Estimated by a model fitted to DFT

monoclinic HfO2, Al–Hf complex (Al_Hf–Hf_i)
functional: ML-estimated HSE06
remark: shallow levels aren't counted
acceptor level (0/-) below Ec: 0.65 eV